Estimated by a model fitted to DFT

With ML-predicted HSE06 hybrid DFT, we obtain for selenium at the nitrogen position neighboring strontium at the gallium position in GaN (remark: shallow levels aren't counted) a transition level above valence band (+1/0) of 0.44 eV.

With ML-predicted HSE06 hybrid DFT, we obtain for Zr on In's site next to interstitial N in bixbyite In2O3 in Ia-3 (remark: shallow levels aren't counted) a transition level above valence band (+2/+1) of 1.52 eV.

Calculations on tungsten at the hafnium position neighboring a lithium interstitial in monoclinic ordered Hf₀.₅Zr₀.₅O₂ in Pc (modeled as an ordered alloy) with estimated HSE06 hybrid DFT (remark: shallow levels aren't counted) yield a transition level above valence band (+2/+1) of 3.34 eV.

With ML-estimated HSE06 hybrid DFT, we obtain for aluminum at the magnesium position neighboring lanthanum at the magnesium position in MgO (remark: shallow levels aren't counted) a transition level above valence band (+2/+1) of 6.27 eV.

Calculations on lutetium at the silicon position neighboring a hydrogen interstitial in tetragonal HfO₄Si in I4₁/amd with ML-HSE06 hybrid DFT (remark: shallow levels aren't counted) yield a transition level above valence band (0/-2) of 5.2 eV.

With ML-estimated HSE06 hybrid DFT, we obtain for gallium at the aluminum position neighboring a nickel interstitial in rhombohedral perovskite AlLaO₃ (remark: shallow levels aren't counted) a transition level above valence band (+4/+3) of 0.57 eV.

Calculations on lutetium at the hafnium position neighboring tin at the hafnium position in monoclinic HfO₂ in P2₁/c with estimated HSE06 hybrid DFT (remark: shallow levels aren't counted) yield a transition level above valence band (-1/-3) of 4.73 eV.

Calculations on Se on O's site next to interstitial H in α-Al2O3 in R-3c with ML-estimated HSE06 hybrid DFT (remark: shallow levels aren't counted) yield a transition level above valence band (+3/+2) of 0.99 eV.